Estimated by a model fitted to DFT

According to ML-estimated HSE06, the (F(O) + Ca(In)) complex in InGaZnO4 (IGZO) in No. 10 (atomically ordered alloy) (remark: shallow levels aren't counted) has a (+1/0) CTL below the CBM of 2.86 eV.

According to ML-predicted HSE06, the (Ga(i) + Y(Ga)) complex in alpha-gallium nitride (remark: shallow levels aren't counted) has a (+1/−1) CTL below the CBM of 0.1 eV.

At the ML-HSE06 level, the (Li(i) + F(i)) complex in rutile tin dioxide (remark: shallow levels aren't counted) shows a (+1/0) CTL below the CBM of 2.3 eV.

According to ML-estimated HSE06, the (V(As) + As(Ga)) complex in zincblende gallium arsenide (remark: shallow levels aren't counted) has a (+2/+1) CTL below the CBM of 1.19 eV.

According to ML-estimated HSE06, the (V(Se) + Ti(W)) complex in 2H-tungsten diselenide (remark: shallow levels aren't counted) has a (−1/−2) CTL below the CBM of 0.66 eV.

According to surrogate HSE06, the (W(Mo) + Si(Mo)) complex in 2H-molybdenum disulfide (remark: shallow levels aren't counted) has a (0/−1) CTL below the CBM of 1.15 eV.

According to surrogate HSE06, F on Ge's site next to interstitial Fe in zinc-blende SiGe in F-43m (an ordered alloy) (remark: shallow levels aren't counted) has a (+1/0) CTL below the CBM of 0.52 eV.

At the ML-predicted HSE06 level, the (Mn(i) + F(i)) complex in monoclinic zirconia in No. 14 (remark: shallow levels aren't counted) shows a (+3/+2) CTL below the CBM of 3.98 eV.

According to ML-predicted HSE06, the (Mn(i) + O(N)) complex in hexagonal boron nitride (remark: shallow levels aren't counted) has a (0/−1) CTL below the CBM of 0.19 eV.

At the estimated HSE06 level, the (F(i) + Hf(Sn)) complex in α-tin monoxide in No. 129 (remark: shallow levels aren't counted) shows a (+1/0) CTL below the CBM of 0.47 eV.

At the surrogate HSE06 level, Al on Zn's site next to Ti on Zn's site in wurtzite ZnO in P63mc (remark: shallow levels aren't counted) shows a (+3/+2) CTL below the CBM of 0.64 eV.

At the surrogate HSE06 level, the (Te(O) + Be(Ge)) complex in alpha-quartz germanium dioxide (remark: shallow levels aren't counted) shows a (+1/0) CTL below the CBM of 3.06 eV.

At the surrogate HSE06 level, the (Te(O) + Al(La)) complex in hexagonal lanthanum oxide in No. 164 (remark: shallow levels aren't counted) shows a (+6/+4) CTL below the CBM of 4.43 eV.

According to ML-estimated HSE06, the (Se(Si) + Ga(Si)) complex in diamond cubic silicon (remark: shallow levels aren't counted) has a (+1/0) CTL below the CBM of 0.17 eV.